Estimates for ideal, clean interfaces

Formula  Method  Remark  Work of separation W_sep [J m-2]
Pm-3m CuAu3(100) on Pm-3n V3Si(100)  surrogate r2SCAN+rVV10  -  3.82
Fm-3m Ag(111) on P42/mnm IrO2(100)  surrogate r2SCAN+rVV10  -  1.53
P-4m2 AlInP2(001) [zincblende (100)] on Pnma SrHfO3(001)  surrogate r2SCAN+rVV10  -  0.97
P63/mmc Co(0001) on Fddd BaAu2P4(001)  surrogate r2SCAN+rVV10  this method failed a lab check: work of separation  2.77
R-3 ZnTiO3(0001) on F-43m AlSb(111)A  surrogate r2SCAN+rVV10  -  1.41
P6/mmm ZrB2(0001) on P63/mmc La(0001)  surrogate r2SCAN+rVV10  -  4.09
Pna21 MgSiN2(100) on Pmn21 Cu3PSe4(110)  surrogate r2SCAN+rVV10  -  0.87
film of AgMg(110) on OsB2(110) (ruthenium diboride type)  surrogate r2SCAN+rVV10  this method has passed no lab check, and failed one on pairs that react  2.72
Fd-3m LaRh2(111) on I4/mcm CoSn2(100)  surrogate r2SCAN+rVV10  -  2.81
Fm-3m Pd(111) on R-3m MoB2(10-14)  surrogate r2SCAN+rVV10  -  3.91
Pm-3m Ba3SnO(111) on Fm-3m Ir(111)  surrogate r2SCAN+rVV10  -  2.83
Pm-3m Ti3AlN(111) on P4/mmm PdHg(101)  surrogate r2SCAN+rVV10  -  3.43
R-3m Ti5Al2C3(0001) on I-42d MgSiAs2(110)  surrogate r2SCAN+rVV10  this method failed a lab check: work of separation  2.96
film of CuAu(101) on TaSi2(0001) (C40 type)  surrogate r2SCAN+rVV10  this method has passed no lab check, and failed one on pairs that react  3.14
I4/m Ti5Se4(110) on I4/mmm K2HgO2(001)  surrogate r2SCAN+rVV10  this method failed a lab check: work of separation  0.29
film of Sn(100) on Sn-terminated Zr2SnC(0001) (211 MAX type)  surrogate r2SCAN+rVV10  this method has passed no lab check, and failed one on pairs that react  1.52
Pm-3m ZrRu(111) on Fm-3m NaCl(100)  surrogate r2SCAN+rVV10  this method failed a lab check: work of separation  0.76
Pm-3m LaCd(110) on P63/mmc LiO(11-20)  surrogate r2SCAN+rVV10  this method failed a lab check: work of separation  5.28
P6/mmm La10Si8O3(10-10) on P4/mmm PdHg(101)  surrogate r2SCAN+rVV10  -  2.2
Pm-3m SrHg(111) on P63/mmc Ti2GaC(0001)  surrogate r2SCAN+rVV10  -  2.25
Pm-3m SrTiO3(110) on Fm-3m KBr(110)  surrogate r2SCAN+rVV10  -  0.51
film of Pt3Sn(111) on HfGeO4(112) (scheelite type)  surrogate r2SCAN+rVV10  this method failed a lab check: a work of adhesion's change between two substrates  1.31
Pbcm TlF(100) on P21/m ZrS3(001)  surrogate r2SCAN+rVV10  -  0.27
Pnma LaFeO3(110) on P-31m SrSb2O6(11-20)  surrogate r2SCAN+rVV10  -  2.16
Fm-3m ScB12(110) on P42/mnm RuO2(100)  surrogate r2SCAN+rVV10  -  4.23
P-3m1 Ti2O(0001) on P63mc MoN(11-20)  surrogate r2SCAN+rVV10  -  5.93
film of AgMg(110) on TiSi(001) (FeB type)  surrogate r2SCAN+rVV10  this method has passed no lab check, and failed one on pairs that react  1.9
film of Pb(111) on Li3PO4(010) (lithiophosphate type)  surrogate r2SCAN+rVV10  this method failed a lab check: a work of adhesion's change between two substrates  0.35
I222 Ag2BaSnS4(001) on Pm-3m RbCaF3(100)  surrogate r2SCAN+rVV10  -  0.39
Fm-3m Co(100) on P63/mmc GaS(0001)  surrogate r2SCAN+rVV10  this method failed a lab check: work of separation  0.93
Pnma LaInO3(100) on Fm-3m LiF(100)  surrogate r2SCAN+rVV10  -  0.59
Pm-3m PdCu3(111) on Pm-3m YPd3(111)  surrogate r2SCAN+rVV10  -  3.17